ScGaSi (space group Cmcm) was studied in ML-r2SCAN, where its optical dielectric constant (real part, 633 nm) equals 0.